Estimated by a model fitted to DFT

## Ir2P(110) on top of V3Ge(110)
surrogate r2SCAN+rVV10 results
work of separation: 5.4 J m⁻²

## YB2(10−11) (aluminium diboride type) covered by Re(0001)
surrogate r2SCAN+rVV10 results
remark: this method has passed no lab check, and failed one on pairs that react
work of separation: 3.91 J m⁻²

## BP(100) on top of GeSe(100)
surrogate r2SCAN+rVV10 results
work of separation: 1.64 J m⁻²

## YbIn(111) on top of GdAlO3(110)
surrogate r2SCAN+rVV10 results
remark: this method failed a lab check: work of separation
work of separation: 1.32 J m⁻²

## R-3m PtCoO2(0001) on R-3m Bi4Se3(0001)
surrogate r2SCAN+rVV10 results
work of separation: 2.82 J m⁻²

## CrB(111) on top of PaIr3(100)
surrogate r2SCAN+rVV10 results
work of separation: 4.79 J m⁻²

## Ni3Sn4(001) on top of Ni3S2(10-11)
surrogate r2SCAN+rVV10 results
work of separation: 1.51 J m⁻²

## La(001) on Si3N4(10−10) (α-silicon nitride structure)
surrogate r2SCAN+rVV10 results
remark: this method failed its lab check
work of separation: 3.52 J m⁻²

## ZrN(100) on top of TiSi(210)
surrogate r2SCAN+rVV10 results
work of separation: 1.74 J m⁻²

## SrMg2As2(10-11) on top of KGa3(112)
surrogate r2SCAN+rVV10 results
work of separation: 0.77 J m⁻²

## P21/m NbSe3(10-1) on P4/n SrBr2(110)
surrogate r2SCAN+rVV10 results
remark: this method failed a lab check: work of separation
work of separation: 0.25 J m⁻²

## Au(001) on YAlO3(100) (orthorhombic perovskite structure)
surrogate r2SCAN+rVV10 results
remark: this method failed a lab check: a work of adhesion's change between two substrates
work of separation: 1.01 J m⁻²